Estimates only: a machine-learned model predicted what each named method would give, and no value below is a calculation or measurement. Some random noise has been added.

For a W–Cl defect pair (WSi–ClC) in 4H-silicon carbide (P63mc), we find the ML-predicted HSE06 binding energy (positive if they attract) (between neutral defects) to be 2.4 eV.
Checked the ML-predicted r2SCAN+rVV10 relaxed separation work for the interface between Al3Sc(111) and Al-ended Ta2AlC(0001) containing fluorine at 3.8 atoms per nm² (remark: this method has passed no lab check, and failed one on pairs that react) and got 1.7 J m-2.
Our ML-predicted HSE06 estimate of the pairing energy (isolated neutral defects minus neutral pair, positive if bound) for a single manganese adatom and the nitrogen-on-Se substitution side by side in MoSe2 monolayer is about 1.59 eV.
In the ML-predicted r2SCAN+rVV10 description of Sr(111) on V2C(111) with boron at a dose of 1.1e15 cm^-2 where the two meet (remark: this method has passed no lab check, and failed one on pairs that react), the separation energy per unit area (after relaxation, impurity kept on the side that minimizes the energy) is 2.58 J m-2.
In this work, the segregation energy (energy change on moving the dopant from inside the semiconductor to its most stable interface site) for a substitutional gallium atom sitting between the PdGa film and the Si(100) surface (remark: an idealized interface) at the ML-predicted r2SCAN level is -1.2 eV.
The binding energy (positive means attraction) for neutral defects for a P dopant on a Cd site complexed with a Si dopant on a Te site (P_Cd–Si_Te) in zinc-blende cadmium(II) telluride, according to ML-predicted HSE06, is about 2.1 eV.
If ML-predicted r2SCAN+rVV10 is used for Ti-ended TiB2(0001) coated with TiN(001), with carbon at 0.36 monolayer coverage at the boundary (remark: this method has passed no lab check, and failed one on pairs that react), the resulting film-substrate work of separation (including relaxation, with the impurity remaining on the surface where it is more stable) is 1.7 J m-2.
The table lists the ML-predicted HSE06 interstitial trapping energy for the defect in diamond-cubic Ge (Fd-3m) made by adding a single manganese interstitial to the vacancy-dopant cluster Be2V (remark: all defects neutral) as 2.67 eV.
The ML-predicted HSE06 result for the E$_b$ for neutral defects (energy cost of separating the pair) of interstitial N next to interstitial Zr in diamond-cubic Ge (Fd-3m) is 3.09 eV.
Result for gallium on a host lattice site at the Si3Ge(001) face beneath a layer of a-Al0.5Ca0.5O0.91N0.23 (remark: an idealized interface; a learned potential made the glass), ML-predicted r2SCAN level, segregation energy (energy change on moving the dopant from inside the semiconductor to its most stable interface site): about -0.4 eV.
